Machine-learning estimates, not calculations

At the estimated r2SCAN meta-GGA level, F migration by the interstitial mechanism in SrTiO3 in I4/mcm (tetragonal, charge +1) shows a migration barrier of 1.84 eV.

At the ML-r2SCAN meta-GGA level, Va_Ti-mediated Te_Ti diffusion in C54 titanium disilicide shows a migration barrier of 4.11 eV.

At the surrogate r2SCAN meta-GGA level, Fe migration by the interstitial mechanism in Y3Al5O12 in Ia-3d (garnet, charge +2) shows a migration barrier of 0.77 eV.

At the surrogate HSE06 hybrid DFT level, Fe diffusing interstitially in diamond-cubic carbon (charge state +1) shows a migration barrier of 1.14 eV.

At the ML-r2SCAN meta-GGA level, Va_As-mediated F_As diffusion in zinc-blende gallium(III) arsenide (charge state -1) shows a migration barrier of 2.48 eV.

At the ML-predicted r2SCAN meta-GGA level, Va_P-mediated Se_P diffusion in zinc-blende gallium(III) phosphide (charge state +2) shows a migration barrier of 2.73 eV.

At the ML-predicted HSE06 hybrid DFT level, Va_Ge-mediated Cd_Ge diffusion in rutile germania (charge state -6) shows a migration barrier of 2.42 eV.

At the ML-r2SCAN meta-GGA level, vanadium diffusing interstitially in 3C-silicon carbide (charge state 0) shows a migration barrier of 2.26 eV.

At the ML-predicted r2SCAN meta-GGA level, Va_N-mediated Te_N diffusion in rock-salt titanium mononitride shows a migration barrier of 4.03 eV.

At the estimated HSE06 hybrid DFT level, Cu diffusing interstitially in diamond-cubic silicon (charge state -1) shows a migration barrier of 0.53 eV.

According to ML-predicted r2SCAN meta-GGA, Va_Ga-mediated Ti_Ga diffusion in zinc-blende gallium antimonide (charge state -2) has a migration barrier of 1.79 eV.

According to surrogate r2SCAN meta-GGA, Sn diffusing interstitially in zinc-blende aluminum arsenide (charge state +1) has a migration barrier of 1.22 eV.

According to ML-r2SCAN meta-GGA, Zn migration by the interstitial mechanism in HfSiO4 in I41/amd (zircon-type, charge +1) has a migration barrier of 0.17 eV.

According to ML-r2SCAN meta-GGA, Re diffusing interstitially in rutile stannic oxide (charge state +3) has a migration barrier of 1.68 eV.

At the ML-HSE06 hybrid DFT level, I migration by the vacancy mechanism in Y2O3 in Ia-3 (bixbyite, on O's site, paired with a vacancy of O, charge +3) shows a migration barrier of 2.16 eV.

According to estimated r2SCAN meta-GGA, Ta migration by the interstitial mechanism in ZrO2 in P42/nmc (tetragonal, charge +3) has a migration barrier of 2.13 eV.